Rough figures, taken from calculations and perturbed at random.

The approximate r²SCAN+rVV10 functional places the work of separation W$_{sep}$ for the silver gallium selenide (101)/ruthenium diselenide (100) interface at 0.3 J/m2.
Applied to sample 1 of the contact of amorphous Ni$_{0.50}$Si$_{0.50}$ on silicon with Si replaced by B at plane 3, site 1 (4 Si neighbours), approximate HSE06 (Ansatz, unrelaxed) gives the change in electron Schottky barrier height as about 0.31 eV.
Method: approximate HSE; property: complex binding energy for C$_\text{Al}^{••}$ + Zn$_\text{Al}^{×}$ ⇌ (C$_\text{Al}$–Zn$_\text{Al}$)$^{••}$ (positive means attraction); structure: C$_\text{Al}$–Zn$_\text{Al}$ in sapphire (alumina); value: 0.66 eV.
Question: For bismuth substituted for phosphorus at the interface of In$_{0.5}$Al$_{0.5}$P grown on In$_{0.5}$Ga$_{0.5}$P(001) (1.55·10¹⁴ at./cm²), what is the energy of segregation to the interface from within In$_{0.5}$Al$_{0.5}$P in approximate r²SCAN? Answer: -0.20 eV.
Within the approximate r²SCAN+rVV10 with HSE06 band edges approximation, the VBO (Bi$_{2}$Ti$_{4}$O$_{11}$ relative to SiO$_{2}$) for C2/c Bi2Ti4O11(100) on I-42d SiO2(100) takes the value 4.26 eV.
For reference, the approximate r²SCAN max. E$_{TS}$ over solute jumps for migration of the F$_\text{O}$–V$_\text{O}$ pair in α-quartz germanium dioxide (+1 charge state) is about 2.3 eV.
With the approximate HSE functional, the energy of segregation to the interface from within In$_{0.5}$Ga$_{0.5}$P for Be substituting for Ga or In at the In$_{0.5}$Ga$_{0.5}$P/GaAs(001) interface (1.56·10¹⁴ at./cm²) works out to -0.22 eV.
The approximate HSE number for the (4+/2+) level's depth below the conduction band minimum of N$_\text{O}$–V$_\text{In}$ in IGZO (#10, ordered alloy) (remark: N_O–v_In(+4) may not be converged; N_O–v_In(+2) may not be converged) is 1.53 eV.
The short answer is that the approximate r²SCAN E$_{rel}$ (lowest found at r = 4.37 Å, q = -2, zero at the nearest pair) for C on N's site next to C on N's site in wurtzite AlN (P63mc) is about -0.06 eV.
Modelling the gallium antimonide/Ga$_{0.375}$In$_{0.625}$As interface, pseudomorphic on GaSb(001) with approximate HSE06+SOC, one finds that the VBO (GaSb relative to In$_{0.625}$Ga$_{0.375}$As) is about 0.61 eV.
With approximate r²SCAN, the rigid work of separation for amorphous zirconia with a crystalline Ti$_{3}$Zn metal gate (remark: a learned potential made the glass) is about 4.81 J/m2.
Within the approximate HSE approximation, the complex binding energy for neutral pair from neutral constituents (positive means attraction) for Pt on Si's site next to Te on Si's site in diamond cubic Si (Fd-3m) takes the value 1.95 eV.
Estimated change in electron Schottky barrier height for Al in a void of the film (site 2, with 4 Ge and 1 Si as neighbours) at a contact of amorphous Ti0.50(Si,Ge)0.50 on Si0.5Ge0.5, sample 11 (approximate r²SCAN (VASP, relaxed)): about 0.0 eV.
The E(impurity at interface) − E(impurity in bulk Si) for the Na interstitial at the interface between Ge and the Si(110) substrate (0.8·10¹⁴ at./cm²), according to approximate r²SCAN, is about -0.4 eV.
Method: approximate r²SCAN+rVV10; property: unrelaxed W$_{sep}$; structure: arsenic(01$\bar{1}$2)/1L-PtSe$_{2}$; value: about 0.3 J/m2.
In the case of Be$_\text{Ga}$–Be$_\text{Ga}$ in monoclinic gallium oxide (remark: the host may rearrange around Be_Ga–Be_Ga(+1)), the (+/0) level relative to the valence band maximum from approximate r²SCAN is -0.10 eV.
Modelling a Σ3(111) tungsten grain boundary in its second configuration, with the compressed atomic site left vacant with approximate r²SCAN (Ansatz, on a learned potential's structure, mesh ang: 32, spin orbit: True), one finds that the grain boundary segregation energy per defect is about -4.3 eV.
